NbVSi(20-21) (space group P-62m) | ML-DFT-r2SCAN | WF 4.2 eV
Zn7Ga3 (space group C2/m), (010) surface | ML-DFT-r2SCAN | WF 4.4 eV